# Learned estimates of DFT results (not first-principles results)

BaSi6/Si(111), with F segregation; ML-DFT-r2SCAN; interface energy -1.47 J/m²